Predictions of a model fitted to DFT for possibly hypothetical materials.

[ML-HSE06] Fr6Si3Sb4Te12Pd9Pt [P-1], (001) facet, from the bulk band edges: IP = 3.95 eV
[ML-r²SCAN] calcium magnesium fluoride (CaMgF4) [Cmc2_1], (010) facet, from the bulk band edges: IP = 9.12 eV
[ML-r2SCAN+U] Ba3ZnSb2O9 [C2/c], (310) facet, from the bulk band edges: IP = 6.23 eV
[ML-r²SCAN] antimony trioxide [P2_1/c], (010) facet, from the bulk band edges: IP = 5.60 eV